* Cr₁₂Ga₃Ag₃BSe₂₆ (#2): ML-r²SCAN predicted Eg^dir 0.42 eV
* Rb2CsF3 (C2/m): ML-r²SCAN predicted Eg^dir 6.46 eV
* N₃H₇O₅P (#14): ML-HSE predicted Eg^dir 5.84 eV
* AgSnGe₂O₇ (#5): ML-HSE predicted Eg^dir 2.00 eV
* Ra3MgO4 (Pnnm): ML-r²SCAN+U predicted Eg^dir 2.67 eV
* LiCsZrBr6 (P-31c): ML-r²SCAN+rVV10 predicted Eg^dir 3.31 eV
* ScTb₂CuSe₄ (scandium terbium copper selenide) (#63): ML-HSE (remark: 4f levels left out) predicted Eg^dir 1.27 eV
* BaMg2N2 (P63/mmc): ML-HSE predicted Eg^dir 2.24 eV
* ThHTeI (#160): ML-HSE predicted Eg^dir 2.77 eV
* YAu₃S₃ (yttrium gold sulfide) (#148): ML-r²SCAN+rVV10 predicted Eg^dir 1.60 eV
* Si₁₇Se₃ (#51): ML-HSE predicted Eg^dir 0.89 eV
* AgLaCl5 (C2/c): ML-HSE predicted Eg^dir 1.35 eV
* Sr₃PbS₄ (strontium lead sulfide) (#221): ML-r²SCAN+rVV10 predicted Eg^dir 1.60 eV
* Ca2SeS (R-3m): ML-HSE predicted Eg^dir 4.01 eV
* Lu5Hf4O16 (P1): ML-r²SCAN+U predicted Eg^dir 0.83 eV
* Fe5O3F9 (Amm2): ML-r²SCAN+U+rVV10 predicted Eg^dir 2.50 eV
* Na₄Ca₂SiGe (#2): ML-HSE predicted Eg^dir 0.69 eV
* CsCuS₄ (cesium copper sulfide) (#19): ML-HSE predicted Eg^dir 2.86 eV
* Ca₂MgO₄ (calcium magnesium oxide) (#227): ML-r²SCAN+U predicted Eg^dir 2.47 eV
* La₂BiF₁₁ (lanthanum bismuth fluoride) (#72): ML-r²SCAN predicted Eg^dir 2.12 eV
* Ag₂MgHfO₄ (silver magnesium hafnium oxide) (#146): ML-HSE predicted Eg^dir 3.07 eV
* sodium hexafluoroantimonate(V) (#148): ML-HSE predicted Eg^dir 7.90 eV
* CaSiAs₂Se₂S₄ (#15): ML-HSE predicted Eg^dir 2.36 eV
* Sr₄ZnO₅ (strontium zinc oxide) (#79): ML-GW (G0W0@r²SCAN) predicted Eg^dir 4.90 eV
* Nd₂MoNO₈ (#12): ML-r²SCAN (remark: 4f levels left out) predicted Eg^dir 1.28 eV
* Na₂MgSnS₄ (sodium magnesium tin sulfide) (#121): ML-HSE predicted Eg^dir 3.42 eV
* Cu₃(PO₄)Br₃ (#146): ML-r²SCAN+U predicted Eg^dir 1.36 eV
* Mg₃₁WC₄₈ (magnesium tungsten carbide) (#8): ML-r²SCAN predicted Eg^dir 1.09 eV
* Nb2Rh2ScBi (I-42d): ML-HSE predicted Eg^dir 0.96 eV
* KGeAtBr₂ (#8): ML-r²SCAN+rVV10 predicted Eg^dir 0.86 eV
* Rb₂TiTeS₂ (#63): ML-r²SCAN predicted Eg^dir 1.09 eV
* Li₂Be₂SiTe (#166): ML-HSE predicted Eg^dir 1.65 eV